Output of a DFT surrogate (not first-principles results):

[ML-r²SCAN] Ag6 Al1 Ca1 (R-3): ε″ (interband, 0.75 eV) = 65
[ML-r²SCAN] As3 Cu1 Pt4 Y2 (P-4m2): ε″ (interband, 0.75 eV) = 33.1
[ML-r²SCAN] Al8ZnInCu2 (I41/amd): ε″ (interband, 0.75 eV) = 54
[ML-r2SCAN+rVV10] La3Y7Te5PdRu (Pmn21): ε″ (interband, 0.75 eV) = 34.5
[ML-r²SCAN] Au1 Cd2 Cs1 (R3m): ε″ (interband, 0.75 eV) = 22.9
[ML-r²SCAN] La2 Rh5 Sn1 (I4mm): ε″ (interband, 0.75 eV) = 55
[ML-r²SCAN] As3 Pt4 Si1 Sr2 (P-4m2): ε″ (interband, 0.75 eV) = 33.5
[ML-r2SCAN+rVV10] Au4 Ba3 Bi2 (C2/m): ε″ (interband, 0.75 eV) = 11.7
[ML-r²SCAN] Mo4CH2 (Pbam): ε″ (interband, 0.75 eV) = 44.6
[ML-r²SCAN] Al1 Ba3 La3 Rh2 (R3m): ε″ (interband, 0.75 eV) = 38.3
[ML-r²SCAN] Cu2 Rh1 Ti3 (P2/m): ε″ (interband, 0.75 eV) = 59
[ML-r²SCAN] Ba1 Ge6 Rh4 (I-42m): ε″ (interband, 0.75 eV) = 16.4
[ML-r²SCAN] Ag4 Au4 Sr3 (Immm): ε″ (interband, 0.75 eV) = 36.0
[ML-r²SCAN] Rh2 Sc2 Zn1 (C2/c): ε″ (interband, 0.75 eV) = 42.0
[ML-r²SCAN] La2Ta3SiRu2O2 (Cm): ε″ (interband, 0.75 eV) = 21.8
[ML-r²SCAN] CaRuGa3 (Cmcm): ε″ (interband, 0.75 eV) = 40.9
[ML-r²SCAN] P1 Rh6 Zn1 (P4/mmm): ε″ (interband, 0.75 eV) = 70
[ML-r2SCAN+rVV10] InAsP6 (R3m): ε″ (interband, 0.75 eV) = 2.44
[ML-r²SCAN] As4 Cr1 Ni3 (P-3m1): ε″ (interband, 0.75 eV) = 46.6
[ML-r²SCAN] Mg2 Mn3 Si1 (P63/mmc): ε″ (interband, 0.75 eV) = 46.2
[ML-r²SCAN] Cu1 Pt2 Si1 (Cmmm): ε″ (interband, 0.75 eV) = 23.3
[ML-r²SCAN] Cu1 Ni4 Pr4 V2 Zn1 (Pmm2): ε″ (interband, 0.75 eV) = 56
[ML-r²SCAN] La2MoC2 (C2/c): ε″ (interband, 0.75 eV) = 32.4
[ML-r²SCAN] Ca2Co6As5 (I4/mmm): ε″ (interband, 0.75 eV) = 33.4